Estimates from a network trained on simulations for known or invented materials (not calculations):

When NiAl(110) on TaN-ended TaN(11−21) (ε-TaN structure) is calculated with ML-r²SCAN+rVV10 (remark: this method failed a lab check), the separation work is 2.71 J m-2. When the (110) surface of SrMn2F6 (space group #136) (from the bulk band edges) is calculated with ML-DFT-HSE06, the VBM depth below vacuum is 7.01 eV. We ran ML-DFT-r2SCAN on a neutral O vacancy in Ba7LaMnNb15O48 (space group P1) (O-rich) and found that its formation energy E_f is 2.48 eV. We ran ML-DFT-r2SCAN on crystalline Ti3YN4 on amorphous HfO2 (remark: a learned potential made the glass; this method failed a lab check) and found that its effective gate work function φm,eff is 3.54 eV. When W0.49Lu0.44Si0.07O1.85N0.28 glass is calculated with ML-r²SCAN+rVV10 (remark: a learned potential made the glass), the mass density (ρ) is 7.36 g cm⁻³. We ran ML-DFT-r2SCAN on Li3BP2O8 (space group #2) and found that its CBM effective mass is 0.61 m_0. When the (0001) surface of Gd6Nb2Bi2O17 (space group #176) is calculated with ML-DFT-r2SCAN, the VBM depth below vacuum is 4.64 eV. When Ti4TaN5 (space group P63/mmc) is calculated with ML-DFT-r2SCAN, the G-modulus is 207 GPa. When Si0.89Al0.11O1.41N0.35 glass is calculated with ML-DFT-r2SCAN (remark: a learned potential made the glass), the static dielectric constant ε0 is 4.95. When amorphous SiO2/HfO2 with an oxide layer of 75% Lu and 25% Ca is calculated with ML-DFT-r2SCAN (remark: a learned potential made the glass; this method failed a lab check; the HfO2 is largely crystalline), the ΔVth is -0.420 V. When O vacancy in MgZnO2 (space group P3121) (in the growth that favours it most) is calculated with ML-r²SCAN with HSE06 band edges (remark: further charges may be stable), the formation energy ΔEf with the Fermi level at the center of the bandgap is 1.15 eV. We ran ML-r²SCAN+rVV10 on YbAl3C3 (space group #61) and found that its ΔEf is -0.31 eV/atom.